Estimates, from a fitted model

Columns: ML-estimated enthalpy of formation [eV per atom]; ML-estimated Debye temperature θ_D [kelvin]; ML-estimated total thermal conductivity [W m⁻¹ K⁻¹]
Ba9Si2I10 | -1.68 137 0.51
Li8GeS6 | -1.33 423 3.01
Cs2ScAgCl6 | -2.13 188 0.53
Zn9Si3N2 | -0.05 353 9.4
S2Ag5 | -0.09 173 0.347
NaNd3MnSb3P | -1.08 220 1.26
Sn4Ge2Bi10Te21 | -0.25 154 0.62
Cmc21 Li2O3 | -1.23 584 3.70
P21/c V2Se3O12 | -1.40 320 2.04
Ga2CuO4 | -1.85 517 6.2
Ni5Re24 | -0.08 397 34.8
NaTiNO | -2.01 510 5.6
K2Ti3O7 | -3.06 498 2.80
Mo4Pd | 0.03 362 29.6
K2B7 | -0.13 723 22.3
Cmce Ca4Mn3O10 | -2.63 556 2.69
rhombohedral CsNiO2 (R-3m, #166) | -1.30 224 2.62
LiH4Ga | -0.14 294 3.40
hexagonal TiGaCl (P-62m, #189) | -1.07 323 3.74
P-3m1 ZrDy2 | -0.06 198 9.7
Al3Te4 | -0.66 197 1.80
YMg3Si3BO12 | -3.27 691 3.13
FeAg2SnSe4 | -0.31 179 0.72
NaCePb2Cl6 | -1.87 169 0.54